Estimated by a model fitted to DFT

- NbIr₃(111)/ThTe(110) junction: surrogate r2SCAN+rVV10 W_sep 3.09 J/m2
- CuZn(110)/brookite-type TiO₂(110): surrogate r2SCAN+rVV10 (remark: this method failed a lab check: a work of adhesion's change between two substrates) W_sep 0.59 J/m2
- TiN(001)/LaInO₃(001): surrogate r2SCAN+rVV10 (remark: this method failed a lab check: a work of adhesion's change between two substrates) W_sep 1.93 J/m2
- Y(0001)/Si₂N₂O(010): surrogate r2SCAN+rVV10 (remark: this method failed its lab check) W_sep 2.87 J/m2
- B₁₃C₂(0001)/TaS₂(0001) junction: surrogate r2SCAN+rVV10 W_sep 2.17 J/m2
- Na(110)/PdGe(111) junction: surrogate r2SCAN+rVV10 W_sep 1.61 J/m2
- Mo(110)/CaPtF₆(123̄2) junction: surrogate r2SCAN+rVV10 (remark: this method failed a lab check: work of separation) W_sep 3.24 J/m2
- TaSb₂(101̄)/KAuO₂(001) junction: surrogate r2SCAN+rVV10 (remark: this method failed a lab check: work of separation) W_sep 0.38 J/m2